# ML estimates for known or invented materials (not first-principles results)

[ML-GW (G0W0 from r²SCAN)] anti-bixbyite Cd₃N₂: predicted bandgap = 0.15 eV